Estimates for ideal, clean interfaces

[ML-predicted r2SCAN+rVV10] β-Mo₂N(100) on rock-salt ErAs(100): work of separation W_sep = 2.27 J/m²
[ML-predicted r2SCAN+rVV10] tetragonal CuAl₂(110) on rhombohedral Bi₄Se₃(0001): work of separation W_sep = 0.71 J/m²
[ML-predicted r2SCAN+rVV10] cubic ZnSe(100) on cubic Cu₃NbS₄(100): work of separation W_sep = 1.01 J/m²
[ML-predicted r2SCAN+rVV10] hexagonal NbAu₂(101̄0) on cubic ZnSe(111)A (remark: this method failed a lab check: work of separation): work of separation W_sep = 2.14 J/m²
[ML-predicted r2SCAN+rVV10] Pt(001) deposited on Nb₂O₅(100) (remark: this method failed a lab check: a work of adhesion's change between two substrates): work of separation W_sep = 1.24 J/m²
[ML-predicted r2SCAN+rVV10] hexagonal YB₂(101̄1) on tetragonal Ti₅Si₄(101): work of separation W_sep = 2.82 J/m²
[ML-predicted r2SCAN+rVV10] tetragonal PbTiO₃(100) on monoclinic BiS₂(101̄): work of separation W_sep = 0.86 J/m²
[ML-predicted r2SCAN+rVV10] cubic AuZn(110) on bcc Na(110): work of separation W_sep = 1.37 J/m²
[ML-predicted r2SCAN+rVV10] cubic LaNi₂(110) on hexagonal Ti(0001): work of separation W_sep = 3.73 J/m²
[ML-predicted r2SCAN+rVV10] fcc Al(100) on cubic CdF₂(111) (remark: this method failed a lab check: work of separation): work of separation W_sep = 0.85 J/m²
[ML-predicted r2SCAN+rVV10] bcc Li(100) on tetragonal HfO₂(100) (remark: this method failed a lab check: work of separation): work of separation W_sep = 1.52 J/m²
[ML-predicted r2SCAN+rVV10] monoclinic Nb₆C₅(111̄) on hexagonal MoTe₂(0001) (remark: this method failed a lab check: work of separation): work of separation W_sep = 1.28 J/m²
[ML-predicted r2SCAN+rVV10] B2 ErMg(110) on C49 ZrSi₂(021): work of separation W_sep = 2.77 J/m²
[ML-predicted r2SCAN+rVV10] cubic Ca(111) on orthorhombic YGe(111): work of separation W_sep = 1.42 J/m²
[ML-predicted r2SCAN+rVV10] Cmc21 Zn2PN3(100) on P21/m TiS3(101): work of separation W_sep = 0.41 J/m²
[ML-predicted r2SCAN+rVV10] Pb(111) deposited on MoB(110) (remark: this method has passed no lab check, and failed one on pairs that react): work of separation W_sep = 1.7 J/m²
[ML-predicted r2SCAN+rVV10] hexagonal MoS₂(0001) on rhombohedral Ba₃Nb₂O₈(0001): work of separation W_sep = 0.29 J/m²
[ML-predicted r2SCAN+rVV10] fcc Al(100) on cubic GaSb(110) (remark: this method failed a lab check: work of separation): work of separation W_sep = 0.95 J/m²
[ML-predicted r2SCAN+rVV10] cubic TaC(100) on trigonal BeF₂(101̄1) (remark: this method failed a lab check: work of separation): work of separation W_sep = 0.9 J/m²
[ML-predicted r2SCAN+rVV10] P63/mmc Ti(10-10) on P6422 TaSi2(10-10): work of separation W_sep = 5.25 J/m²
[ML-predicted r2SCAN+rVV10] hexagonal SrPd₅(101̄0) on tetragonal MnF₂(110) (remark: this method failed a lab check: work of separation): work of separation W_sep = 1.13 J/m²
[ML-predicted r2SCAN+rVV10] cubic Mo₃Si(110) on antifluorite Rh₂P(110): work of separation W_sep = 4.26 J/m²
[ML-predicted r2SCAN+rVV10] P63/mmc Os(0001) on I4/mcm Nb5Si3(100): work of separation W_sep = 5.07 J/m²
[ML-predicted r2SCAN+rVV10] rhombohedral KTbS₂(101̄4) on orthorhombic RuGa₂(010): work of separation W_sep = 1.09 J/m²